{"compound": "YAu6In", "space_group": "C2/m, monoclinic", "method": "ML-r²SCAN", "R(633 nm) [%]": 71.6}
{"compound": "Lu4Hf3S12", "space_group": "P-1, triclinic", "method": "ML-r²SCAN", "estimated direct band gap with SOC [eV]": 1.97}
{"compound": "La3VZn2O8", "space_group": "P-1, triclinic", "method": "ML-r²SCAN", "universal anisotropy index (5G_V/G_R + K_V/K_R − 6)": 0.44}
{"compound": "Hf23FeSn72", "space_group": "P-6m2", "method": "ML-r²SCAN", "Fermi-level spin polarization magnitude [%]": 0.8}
{"compound": "Ga/InP0.3125Sb0.6875 on GaAs0.4375P0.5625(110)", "method": "ML-HSE06 + spin-orbit coupling", "estimated band gap E_g of InP0.3125Sb0.6875 [eV]": 0.125}
{"compound": "In2Sb6H8I3F", "space_group": "P42", "method": "ML-r2SCAN+rVV10", "cohesive energy E_c [eV atom⁻¹]": 2.52}
{"compound": "Sr6Ce3Co3Bi3Sb4", "space_group": "P-1, triclinic", "method": "ML-r²SCAN", "Poisson ratio": 0.234}
{"compound": "C4H16Br4CuN6", "space_group": "Fmm2", "method": "ML-r2SCAN+rVV10", "m*_DOS,h [m_0]": 5.8}
{"compound": "In0.5Ga0.5As0.9375P0.0625/ZnSe0.75Te0.25 on GaAs(110)", "method": "ML-HSE06 + spin-orbit coupling", "estimated band gap E_g of In0.5Ga0.5As0.9375P0.0625 [eV]": 0.85}
{"compound": "Sn7Ga24MoTe32", "space_group": "R3m, rhombohedral", "method": "ML-r2SCAN+rVV10", "net magnetic moment μ [μ_B/atom]": 0.040}
{"compound": "Ti10Ga6C", "space_group": "P-31m", "method": "ML-r²SCAN", "electrical resistivity times electron mean free path (ρ·λ) for transport along the best axis [×10⁻¹⁶ Ω m²]": 14.7}
{"compound": "IrSb11S12Br12", "space_group": "P1, triclinic", "method": "ML-HSE06+D3", "net magnetic moment μ [μ_B/atom]": 0.000}